Source of all values: a machine-learned model estimating the named method's output, not calculations or measurements. Some random noise has been added.

Estimated pairwise binding energy for Au substituting for B adjacent to the Ni interstitial in BAs (F-43m) (remark: all defects neutral) (ML-predicted HSE06): 2.00 eV.
The ML-predicted r2SCAN number for the segregation energy (negative when the best interface site is more stable than a site inside the semiconductor) of the Ga-on-Ge substitution at the buried interface of Sc3Si5-covered Ge(001) (remark: an idealized interface) is -1.0 eV.
If you need the impurity-modified work of separation for the Fe(110)-on-rock salt-type TiN(001) interface carrying 11.2 atoms/nm² of O (remark: this method has passed no lab check, and failed one on pairs that react), ML-predicted r2SCAN+rVV10 gives 2.06 J/m2.
ML-predicted r2SCAN predicts the interfacial work of separation for Ta(110) deposited over 3.1 Al atoms per square nanometre on wurtzite-type AlN(11-20) (remark: not checked against measurements) to be 2.2 J/m2.
Using ML-predicted HSE06, we find that the binding energy (separated minus paired, all defects neutral) for the nearest-neighbour configuration of an interstitial Cl atom and one Se atom in place of a host S atom in ZnS is 0.4 eV.
For reference, the ML-predicted HSE06 defect binding energy (pair and separate parts all uncharged, positive means bound) for germanium with the Sb-on-Ge substitution sitting right next to interstitial S is 0.7 eV.
For a system consisting of a complex of one Y atom in place of a host Si atom and a single O interstitial at nearest-neighbour separation in SiGe, the ML-predicted HSE06 binding energy (drop in energy from two distant neutral defects to one neutral pair) is 1.3 eV.
The ML-predicted r2SCAN+rVV10 prediction for the relaxed separation work (lower of the values for leaving the impurity on the film or on the substrate) of TiAl(101) bonded to CrB-type TaB(111) with 4.3 atoms/nm² of S in between (remark: this method has passed no lab check, and failed one on pairs that react) is 2.2 J/m².
